Values estimated by a neural network for known or invented materials (not calculations):

Rb2MoO3 (space group Cmce, No. 64) | ML-r2SCAN | ferromagnetic stabilization energy relative to the lowest competing magnetic order -15 meV per magnetic atom
SrSi(AsS4)2 (space group C2/m, No. 12) | ML-r2SCAN+SOC | conduction band spin splitting parameter αc 0.000 eV Å
PdIr2Pt (space group P4/mmm, No. 123) | ML-r2SCAN | spin polarization of the current -3 %
ordered Cd0.25Zn0.75Se (space group I-42m, No. 121), H in an interstitial position | ML-r2SCAN, against HSE06's band edges | depth ΔE of the deepest defect level from the closer of Ec and Ev 0.6 eV
LuPdAg4 (space group Cmcm) | ML-r2SCAN | S-wave velocity VS 1.7 km/s
Mn3Co (space group I4/mmm) | ML-r2SCAN | R_min at the reflectivity dip 51 %
PtGa9Ag2 (space group P4/mmm) | ML-r2SCAN | optical reflectivity R at 450 nm 78 %
Sr3Y6Mg8Ge6Pd15 (space group C2, No. 5) | ML-r2SCAN | Re εr at 633 nm wavelength -3